Machine-learning estimates, not calculations

Q: What does ML-r2SCAN+rVV10 give for the cubic Ti3AlC(110)/tetragonal NbIr(100) interface?
A: The interface separation energy is 5.7 J m-2.

Task: estimate the ML-r2SCAN+rVV10 result for the cubic Nb(110)/rhombohedral CuInO2(11-20) interface (remark: this method failed a lab check: work of separation).
Answer: interface separation energy 3.02 J m-2

Task: estimate the ML-r2SCAN+rVV10 result for P4mm BaTiO3(110) on F-43m InP(110).
Answer: interface separation energy 1.17 J m-2

Task: estimate the ML-r2SCAN+rVV10 result for the tetragonal Nb4N5(100)/orthorhombic Ag2BaSnSe4(010) interface (remark: this method failed a lab check: work of separation).
Answer: interface separation energy 1.31 J m-2

Task: estimate the ML-r2SCAN+rVV10 result for Fm-3m Ir2P(100) on P4/nmm WO3(001) (remark: this method failed a lab check: work of separation).
Answer: interface separation energy 1.01 J m-2

Q: What does ML-r2SCAN+rVV10 give for the cubic Ir3Ge7(100)/orthorhombic OsP2(101) interface (remark: this method failed a lab check: work of separation)?
A: The interface separation energy is 2.57 J m-2.

Q: What does ML-r2SCAN+rVV10 give for P4/mmm CuAu(001) on Pm-3n Nb3Au(100)?
A: The interface separation energy is 4.26 J m-2.

Task: estimate the ML-r2SCAN+rVV10 result for Al-terminated LiAlO2(101) (γ-LiAlO2 type) covered by Ag(001) (remark: this method failed a lab check: a work of adhesion's change between two substrates).
Answer: work of interfacial separation per unit area 0.89 J m-2

Task: estimate the ML-r2SCAN+rVV10 result for MoB2(01−12) (rhombohedral MoB2 type) covered by Cu(111) (remark: this method has passed no lab check, and failed one on pairs that react).
Answer: work of interfacial separation per unit area 3.23 J m-2

Q: What does ML-r2SCAN+rVV10 give for Fm-3m PaAs(100) on Fm-3m PrH2(111)?
A: The interface separation energy is 1.38 J m-2.

Q: What does ML-r2SCAN+rVV10 give for the hexagonal AuSn(10-10)/cubic NiAl(110) interface?
A: The interface separation energy is 1.78 J m-2.

Task: estimate the ML-r2SCAN+rVV10 result for the monoclinic Pd5B2(100)/tetragonal FePt(100) interface.
Answer: interface separation energy 3.74 J m-2

Q: What does ML-r2SCAN+rVV10 give for P63/mmc Sr(0001) on I4/mcm Ba3SiO5(001) (remark: this method failed a lab check: work of separation)?
A: The interface separation energy is 0.82 J m-2.

Q: What does ML-r2SCAN+rVV10 give for P6/mmm LaGa2(0001) on Fd-3m YNi2(111)?
A: The interface separation energy is 2.81 J m-2.

Q: What does ML-r2SCAN+rVV10 give for the cubic Ir(111)/orthorhombic Pt2Ge3(100) interface?
A: The interface separation energy is 3.61 J m-2.

Task: estimate the ML-r2SCAN+rVV10 result for the tetragonal In(101)/tetragonal Co2B(110) interface.
Answer: interface separation energy 3.07 J m-2

Q: What does ML-r2SCAN+rVV10 give for the orthorhombic TlF(100)/tetragonal CaMoO4(001) interface?
A: The interface separation energy is 0.38 J m-2.

Task: estimate the ML-r2SCAN+rVV10 result for I4/mmm In(001) on Pm-3m LaSn3(100).
Answer: interface separation energy 1.43 J m-2

Q: What does ML-r2SCAN+rVV10 give for the cubic Pt(100)/cubic Au(111) interface?
A: The interface separation energy is 3.14 J m-2.

Task: estimate the ML-r2SCAN+rVV10 result for the cubic RuGe(110)/rhombohedral KYS2(10-14) interface.
Answer: interface separation energy 0.8 J m-2

Q: What does ML-r2SCAN+rVV10 give for Li(110) on VC(110) (rock salt structure) (remark: this method has passed no lab check, and failed one on pairs that react)?
A: The work of interfacial separation per unit area is 2.92 J m-2.

Q: What does ML-r2SCAN+rVV10 give for the tetragonal CdSiAs2(110)/tetragonal LaOBr(001) interface?
A: The interface separation energy is 0.25 J m-2.

Task: estimate the ML-r2SCAN+rVV10 result for the orthorhombic Ca2Ge(100)/rhombohedral AlF3(10-11) interface.
Answer: interface separation energy 1.14 J m-2

Task: estimate the ML-r2SCAN+rVV10 result for the hexagonal NbAu2(11-20)/cubic Co2MnGa(100) interface.
Answer: interface separation energy 4.07 J m-2